Formula & Symmetry & Method & SOC-corrected r2SCAN band gap [eV] \\
\hline
Ca₂₆SrF₅₄ & Fm3̄m & ML-r2SCAN + spin-orbit coupling & 7.67 \\
Ag₈NaKGe₃Br₁₆ & I222 & ML-r2SCAN + spin-orbit coupling & 1.71 \\
SrBe3Cr2S10 & I41/a & ML-r2SCAN + spin-orbit coupling & 0.93 \\
In2PdBrCl3 & Amm2 & ML-r2SCAN + spin-orbit coupling & 0.73 \\
Pb2SnSe4 & I-4 & ML-r2SCAN + spin-orbit coupling & 1.09 \\
ZnCdSi₂As₄ & I4̄2m & ML-r2SCAN + spin-orbit coupling & 0.47 \\
Rb2KLuAs2 & Ibam & ML-r2SCAN + spin-orbit coupling & 1.35 \\
NbAg₅Se₄Br₂ & Amm2 & ML-r2SCAN + spin-orbit coupling & 1.11 \\
InScSeS & R3m & ML-r2SCAN + spin-orbit coupling & 0.41 \\
TlLiRb₂Br₆ & P2₁/c & ML-r2SCAN + spin-orbit coupling & 1.55 \\
YFrGeSe₃ & P2₁/m & ML-r2SCAN + spin-orbit coupling & 1.29 \\
CdYAgS₃ & P2₁/m & ML-r2SCAN + spin-orbit coupling & 1.64 \\
CH₄P₂S & Pnma & ML-r2SCAN + spin-orbit coupling & 3.32 \\
AlBeCaPN₄ & P3₁ & ML-r2SCAN + spin-orbit coupling & 4.23 \\
HgLiCsS₂ & Cm & ML-r2SCAN + spin-orbit coupling & 2.03 \\
HgLaGeBr & R3̄m & ML-r2SCAN + spin-orbit coupling & 0.42 \\